Surrogate-model predictions

a film of Pd20Te7 (11-20) on Ni2Ge (100) was studied in surrogate r2SCAN+rVV10, where its work of separation equals 2.56 J/m².
Within surrogate r2SCAN+rVV10, a film of TiGe2 (001) on CoSi (100) is found to have a work of separation of 2.82 J/m².
the Ru-terminated RuSi (111) (caesium chloride structure)/Pt (001) interface was studied in surrogate r2SCAN+rVV10 (remark: this method has passed no lab check, and failed one on pairs that react), where its work of separation equals 4 J/m².
a film of Pd4Se (100) on hexagonal GaN (11-20) was studied in surrogate r2SCAN+rVV10 (remark: this method failed a lab check: work of separation), where its work of separation equals 2.48 J/m².
a film of B6As (10-11) on Sr2ZnN2 (110) was studied in surrogate r2SCAN+rVV10, where its work of separation equals 1.68 J/m².
Within surrogate r2SCAN+rVV10, a film of Co2Al9 (001) on NiB (010) is found to have a work of separation of 3.18 J/m².
Within surrogate r2SCAN+rVV10, a film of Ru (0001) on HoRh (100) is found to have a work of separation of 4.35 J/m².
Within surrogate r2SCAN+rVV10, Pnma TiSi(001) on P42/nmc HgI2(001) (remark: this method failed a lab check: work of separation) is found to have a work of separation of 0.78 J/m².